Output of a DFT surrogate for materials that may not exist.

ML-HSE06 + spin-orbit coupling gives the interface of In0.1875Al0.25Ga0.5625N with Ga0.75In0.25N, strained to In0.25Al0.75N (0001) (remark: this method failed a lab check) a conduction band offset of In0.25Ga0.75N with respect to In0.1875Al0.25Ga0.5625N of -0.4 eV.
ML-HSE06 + spin-orbit coupling gives the interface of Ge0.875Si0.125 with Al0.5625Ga0.4375As0.4375Sb0.5625, strained to GaAs (001) (remark: this method failed a lab check) a conduction band offset of Al0.5625Ga0.4375As0.4375Sb0.5625 with respect to Si0.125Ge0.875 of 0.1 eV.
ML-HSE06 + spin-orbit coupling gives In0.5625Ga0.4375As/In0.5Al0.5As on AlSb(001) (remark: this method failed a lab check) a conduction band offset of In0.5Al0.5As with respect to In0.5625Ga0.4375As of 0.6 eV.
ML-HSE06 + spin-orbit coupling gives the interface of In0.125Al0.875As0.0625Sb0.9375 with Ga0.625Al0.375Sb, strained to InP (001) (remark: this method failed a lab check) a conduction band offset of Al0.375Ga0.625Sb with respect to In0.125Al0.875As0.0625Sb0.9375 of 0.1 eV.
ML-HSE06 + spin-orbit coupling gives the interface of InP with InSb0.1875P0.8125, strained to InP (001) (remark: this method failed a lab check) a conduction band offset of InP0.8125Sb0.1875 with respect to InP of -0.1 eV.
ML-HSE06 + spin-orbit coupling gives the interface of Sn0.0625Ge0.9375 with Ge0.34375Si0.65625, strained to Si (001) (remark: this method failed a lab check) a conduction band offset of Si0.65625Ge0.34375 with respect to Ge0.9375Sn0.0625 of -0.2 eV.
ML-HSE06 + spin-orbit coupling predicts that ZnS0.625Te0.375/GaAs on Ge(110) (remark: this method failed a lab check) has a conduction band offset of GaAs with respect to ZnS0.625Te0.375 of -0.2 eV.
ML-HSE06 + spin-orbit coupling gives the interface of InP with In0.625Ga0.375As0.625P0.375, strained to InP (110) (remark: this method failed a lab check) a conduction band offset of In0.625Ga0.375As0.625P0.375 with respect to InP of -0.2 eV.
ML-HSE06 + spin-orbit coupling gives the interface of Zn0.875Mg0.125Se0.9375Te0.0625 with In0.25Al0.625Ga0.125As0.1875P0.8125, strained to ZnSe (001) (remark: this method failed a lab check) a conduction band offset of In0.25Al0.625Ga0.125As0.1875P0.8125 with respect to Zn0.875Mg0.125Se0.9375Te0.0625 of 0.0 eV.
ML-HSE06 + spin-orbit coupling predicts that the interface of Ga0.5625In0.4375P with AlP, strained to AlAs0.625P0.375 (001) (remark: this method failed a lab check) has a conduction band offset of AlP with respect to In0.4375Ga0.5625P of -0.5 eV.
ML-HSE06 + spin-orbit coupling gives the interface of Mg0.625Hg0.375Se with Al0.375In0.625As, strained to InP (001) (remark: this method failed a lab check) a conduction band offset of In0.625Al0.375As with respect to Hg0.375Mg0.625Se of 0.3 eV.
ML-HSE06 + spin-orbit coupling gives the interface of GaSb0.5As0.5 with In0.5Al0.125Ga0.375As, strained to InP (110) (remark: this method failed a lab check) a conduction band offset of In0.5Al0.125Ga0.375As with respect to GaAs0.5Sb0.5 of -0.3 eV.
ML-HSE06 + spin-orbit coupling gives the interface of Al0.25Ga0.75P0.1875Sb0.8125 with GaSb, strained to ZnTe (001) (remark: this method failed a lab check) a conduction band offset of GaSb with respect to Al0.25Ga0.75P0.1875Sb0.8125 of 0.0 eV.
ML-HSE06 + spin-orbit coupling gives the interface of Ga0.6875In0.3125Sb with Ga0.875In0.125As, strained to InAs (001) (remark: this method failed a lab check) a conduction band offset of In0.125Ga0.875As with respect to In0.3125Ga0.6875Sb of -0.7 eV.
ML-HSE06 + spin-orbit coupling predicts that the interface of InSb0.125As0.875 with MgTe0.6875Se0.3125, strained to CdTe (001) (remark: this method failed a lab check) has a conduction band offset of MgSe0.3125Te0.6875 with respect to InAs0.875Sb0.125 of 1.7 eV.
ML-HSE06 + spin-orbit coupling gives the interface of In0.375Ga0.625As0.125P0.875 with In0.4375Al0.1875Ga0.375As, strained to AlAs0.375Sb0.625 (001) (remark: this method failed a lab check) a conduction band offset of In0.4375Al0.1875Ga0.375As with respect to In0.375Ga0.625As0.125P0.875 of -0.2 eV.
ML-HSE06 + spin-orbit coupling predicts that CdS0.375Se0.5625Te0.0625/ZnS0.25Te0.75 on GaSb(001) (remark: this method failed a lab check) has a conduction band offset of ZnS0.25Te0.75 with respect to CdS0.375Se0.5625Te0.0625 of 0.9 eV.
ML-HSE06 + spin-orbit coupling predicts that the interface of GaSb0.5625As0.4375 with GaAs, strained to InP (001) (remark: this method failed a lab check) has a conduction band offset of GaAs with respect to GaAs0.4375Sb0.5625 of -0.3 eV.
ML-HSE06 + spin-orbit coupling gives AlAs0.25P0.75/AlAs on InP(001) (remark: this method failed a lab check) a conduction band offset of AlAs with respect to AlAs0.25P0.75 of 0.3 eV.
ML-HSE06 + spin-orbit coupling predicts that the interface of Ga0.6875Al0.3125As with Al0.25In0.75P, strained to AlAs (001) (remark: this method failed a lab check) has a conduction band offset of In0.75Al0.25P with respect to Al0.3125Ga0.6875As of 0.0 eV.
ML-HSE06 + spin-orbit coupling gives the interface of GaSb with In0.625Al0.1875Ga0.1875P0.75Sb0.25, strained to InAs (110) (remark: this method failed a lab check) a conduction band offset of In0.625Al0.1875Ga0.1875P0.75Sb0.25 with respect to GaSb of -0.5 eV.
ML-HSE06 + spin-orbit coupling predicts that In0.25Al0.1875Ga0.5625As/GaAs on AlAs0.8125Sb0.1875(001) (remark: this method failed a lab check) has a conduction band offset of GaAs with respect to In0.25Al0.1875Ga0.5625As of 0.0 eV.
ML-HSE06 + spin-orbit coupling predicts that the interface of MgS with AlSb0.375P0.625, strained to GaAs (110) (remark: this method failed a lab check) has a conduction band offset of AlP0.625Sb0.375 with respect to MgS of -0.4 eV.
ML-HSE06 + spin-orbit coupling predicts that the interface of GaP0.5As0.5 with Ga0.4375In0.5625P, strained to GaAs (001) (remark: this method failed a lab check) has a conduction band offset of In0.5625Ga0.4375P with respect to GaAs0.5P0.5 of -0.2 eV.
ML-HSE06 + spin-orbit coupling gives GaSb/InSb on GaSb(001) (remark: this method failed a lab check) a conduction band offset of InSb with respect to GaSb of -0.1 eV.
ML-HSE06 + spin-orbit coupling gives the interface of In0.875Ga0.125As0.5Sb0.5 with In0.9375Ga0.0625P0.3125Sb0.6875, strained to Al0.8125Ga0.1875Sb (001) (remark: this method failed a lab check) a conduction band offset of In0.9375Ga0.0625P0.3125Sb0.6875 with respect to In0.875Ga0.125As0.5Sb0.5 of 0.2 eV.
ML-HSE06 + spin-orbit coupling gives the interface of Cd0.4375Zn0.5625S with Ga0.0625In0.9375P, strained to ZnSe (001) (remark: this method failed a lab check) a conduction band offset of In0.9375Ga0.0625P with respect to Zn0.5625Cd0.4375S of -0.1 eV.
ML-HSE06 + spin-orbit coupling predicts that the interface of GaAs with Ga0.0625Al0.9375P, strained to Al0.5625Ga0.4375P (001) (remark: this method failed a lab check) has a conduction band offset of Al0.9375Ga0.0625P with respect to GaAs of -0.5 eV.
ML-HSE06 + spin-orbit coupling gives InAs/In0.125Al0.75Ga0.125As0.5Sb0.5 on GaSb(001) (remark: this method failed a lab check) a conduction band offset of In0.125Al0.75Ga0.125As0.5Sb0.5 with respect to InAs of 1.2 eV.
ML-HSE06 + spin-orbit coupling predicts that the interface of In0.25Al0.75As0.3125P0.6875 with Ge, strained to AlAs (001) (remark: this method failed a lab check) has a conduction band offset of Ge with respect to In0.25Al0.75As0.3125P0.6875 of 0.0 eV.
ML-HSE06 + spin-orbit coupling gives the interface of Al0.4375In0.5625P with AlP0.125As0.875, strained to Al0.375Ga0.625As (001) (remark: this method failed a lab check) a conduction band offset of AlAs0.875P0.125 with respect to In0.5625Al0.4375P of -0.1 eV.
ML-HSE06 + spin-orbit coupling gives the interface of ZnTe0.375S0.625 with Al0.75Ga0.25As0.6875Sb0.3125, strained to In0.5Al0.5As (001) (remark: this method failed a lab check) a conduction band offset of Al0.75Ga0.25As0.6875Sb0.3125 with respect to ZnS0.625Te0.375 of 0.3 eV.